compound  symmetry  system  functional  remark  result
CrGeMoO6  P42nm  -  ML-r²SCAN+U and HSE06  -  static dielectric constant 19
Amm2 BaTiO3(100) on Fm-3m Li2Te(111), fit 2  -  -  ML-r²SCAN+rVV10  this method failed a lab check  work of separation W_sep 0.9 J m⁻²
BiNdCa2O6  P21/c  -  ML-DFT-r2SCAN  -  average lattice thermal conductivity κ_L at 300 K without isotope scattering (Boltzmann transport equation, r2SCAN) 2.1 W/(m·K)
cubic HfRu(111) grown on antifluorite Li2O(111)  -  -  ML-r²SCAN+rVV10  this method failed a lab check  work of separation W_sep 1.5 J m⁻²
ordered LiGa0.5Al0.5O2  P2/m  -  ML-DFT-r2SCAN  -  electron band mass 0.5 m₀
InB2Sb3  Cc  -  ML-r²SCANh  -  optical permittivity ε_opt 14
HgCuAgSiTe4  P-1  -  ML-DFT-r2SCAN  -  electronic contribution to the dielectric constant from r2SCAN 12
CuIn2Ba3  Pnma  -  ML-DFT-r2SCAN  -  plasma energy 1.6 eV
Cd9CuPd2O18  P-3m1  -  ML-DFT-r2SCAN  without LO-TO splitting  highest Γ-point phonon frequency 660 cm-1
Cu3CeAsClO7  P1  -  ML-DFT-r2SCAN  -  B_0 88 GPa
Bi2HoO4Br  P4/mmm  N_O defect  ML-r²SCAN with HSE06 band edges  further charges may be stable; 4f levels left out  acceptor ionization energy (0/1-) 1.2 eV
AlSb0.625As0.375/MgTe0.375S0.625 heterojunction grown on InAs0.8125P0.1875(001)  -  -  ML-HSE06 + SOC  this method failed a lab check  band offset VBM(AlAs0.375Sb0.625) − VBM(MgS0.625Te0.375) 1.3 eV